Machine-learning estimates, not calculations

Compound	Method	Work of separation [J/m²]
Cu3Al(021) grown on Pt2Te3(0001)	estimated r2SCAN+rVV10	1.03